Surrogate-model predictions

{"formula": "alpha-Al₂O₃", "case": "vacancy-Sn pair (V_O–Sn_Al)", "xc": "ML-estimated HSE06 hybrid DFT", "binding energy of the complex (Fermi level in the middle of the gap, energy cost of separating the pair) [eV]": 2.04}
{"formula": "zinc-blende AsGa", "sg": "F4̄3m, cubic", "case": "H-Fe pair (Hᵢ–Feᵢ)", "xc": "ML-HSE06 hybrid DFT", "binding energy of the complex (neutral pair from neutral constituents, energy cost of separating the pair) [eV]": 1.34}
{"formula": "cuprite Cu₂O", "case": "P-I pair (P_Cu–I_O)", "xc": "ML-HSE06 hybrid DFT", "binding energy of the complex ((I_O–P_Cu)⁰ from I_O⁰ + P_Cu⁰, energy cost of separating the pair) [eV]": 1.09}
{"formula": "zinc-blende SiGe", "sg": "F-43m", "case": "Sb on Ge's site next to interstitial F, an ordered alloy", "xc": "ML-estimated HSE06 hybrid DFT", "binding energy of the complex (neutral pair from neutral constituents, energy cost of separating the pair) [eV]": 1.55}
{"formula": "hafnon (HfO₄Si)", "case": "Mg-Ge pair (Mg_Hf–Ge_Si)", "xc": "surrogate HSE06 hybrid DFT", "binding energy of the complex ((Ge_Si–Mg_Hf)⁺ from Ge_Si⁰ + Mg_Hf⁺, energy cost of separating the pair) [eV]": 0.31}
{"formula": "zinc-blende AsB", "case": "Sc-Fe pair (Sc_B–Fe_B)", "xc": "ML-predicted HSE06 hybrid DFT", "binding energy of the complex (Fermi level at the conduction band minimum, energy cost of separating the pair) [eV]": 0.09}
{"formula": "hexagonal La₂O₃", "case": "O-Mg pair (Oᵢ–Mg_La)", "xc": "ML-HSE06 hybrid DFT", "binding energy of the complex (neutral pair from neutral constituents, energy cost of separating the pair) [eV]": 0.63}
{"formula": "zinc-blende BN", "case": "Li-C pair (Liᵢ–C_N)", "xc": "surrogate HSE06 hybrid DFT", "binding energy of the complex ((C_N–Liᵢ)⁺ from C_N⁰ + Liᵢ⁺, energy cost of separating the pair) [eV]": 0.5}